At the ML-r2SCAN meta-GGA level, Si14Ge5O13 (P1) shows a total infrared intensity of 18877 km/mol.